ML-r2SCAN+rVV10 gives Mg3AlBP4 (P1) (temp. 300 K) a median heat-carrier MFP of 58 nm.